{"compound": "Ti₄MoSe₄", "space_group": "I4/m", "method": "ML-r2SCAN", "mean sound speed [km/s]": 3.25}
{"compound": "YbInRh₂", "space_group": "P4/mmm", "method": "ML-r2SCAN", "mean sound speed [km/s]": 2.47}
{"compound": "Ge₂H₈N₂O₇V₂Zn₂", "space_group": "P2₁", "method": "ML-r2SCAN+U+rVV10", "mean sound speed [km/s]": 2.76}
{"compound": "BaPtSb2", "space_group": "Cmcm", "method": "ML-r2SCAN+rVV10", "mean sound speed [km/s]": 2.06}
{"compound": "ordered Sc₄Si₁.₅Ge₁.₅", "space_group": "Pm", "method": "ML-r2SCAN", "mean sound speed [km/s]": 4.20}
{"compound": "InSb₃", "space_group": "R-3m", "method": "ML-r2SCAN+rVV10", "mean sound speed [km/s]": 1.80}
{"compound": "BaCaS2", "space_group": "P4/mmm", "method": "ML-r2SCAN+rVV10", "mean sound speed [km/s]": 3.27}
{"compound": "EuPdSb", "space_group": "Pnma", "method": "ML-r2SCAN", "mean sound speed [km/s]": 2.19}
{"compound": "RuFe₄Al₃", "space_group": "P4/mmm", "method": "ML-r2SCAN", "mean sound speed [km/s]": 3.72}
{"compound": "Mg₂V₅Cu₆Pt₃", "space_group": "Fmmm", "method": "ML-r2SCAN", "mean sound speed [km/s]": 2.84}
{"compound": "Sc8Te3P3O", "space_group": "R-3m", "method": "ML-r2SCAN", "mean sound speed [km/s]": 3.77}
{"compound": "Zr₃Co₂RhAl₃", "space_group": "P-62m", "method": "ML-r2SCAN", "mean sound speed [km/s]": 3.44}